ML-r²SCAN+rVV10 with HSE06 band edges predicts that the orthorhombic perovskite-structured YAlO<sub>3</sub>(100)/Re(0001) interface has an electron Schottky barrier of 3.21 eV.
ML-r²SCAN+rVV10 with HSE06 band edges predicts that the matlockite-structured LaOCl(001)/Pd(111) interface has an electron Schottky barrier of 2.24 eV.
ML-r²SCAN+rVV10 with HSE06 band edges predicts that Al(001) on Sc2Si2O7(110) (thortveitite structure) has an electron Schottky barrier of 1.38 eV.
ML-r²SCAN+rVV10 with HSE06 band edges predicts that the spinel-structured ZnAl<sub>2</sub>O<sub>4</sub>(001)/Ag(111) interface has an electron Schottky barrier of 2.54 eV.